{"compound": "Mg3Zn12SiTe16", "space_group": "I-4m2, No. 119", "method": "ML-GW (G0W0 from r2SCAN)", "estimated bandgap [eV]": 1.32}